# Machine-learning estimates for possibly hypothetical materials (not calculations)

ML-r2SCAN and r2SCAN+rVV10 run on monoclinic Sr4BaTeSe5 (space group Cm, no. 8) finished: total (electronic + ionic) dielectric constant = 11.7
ML-DFT (r2SCAN) run on tetragonal Ca2Ge7O16 (space group P-4b2, no. 117) finished: total (electronic + ionic) dielectric constant = 9.5
ML-r2SCAN and HSE06 run on monoclinic GaBiGeO5 (space group C2/c, no. 15) finished: total (electronic + ionic) dielectric constant = 25.6
ML-r2SCAN and r2SCAN+rVV10 run on orthorhombic SnK2As2 (space group Ibam, no. 72) finished: total (electronic + ionic) dielectric constant = 10.7
ML-r2SCAN+rVV10 run on Ca3La4Y2Se12 (space group Fd-3m) finished: total (electronic + ionic) dielectric constant = 12.3
ML-DFT (r2SCAN) run on cubic PtK2H6 (space group Fm-3m, no. 225) finished: total (electronic + ionic) dielectric constant = 5.15
ML-DFT (r2SCAN) run on BaTiGe2O7 (space group C2) finished: total (electronic + ionic) dielectric constant = 17.0
ML-r2SCAN+U+rVV10 and HSE06 run on cubic MoNaFr2I6 (space group Fm-3m, no. 225) finished: total (electronic + ionic) dielectric constant = 6.7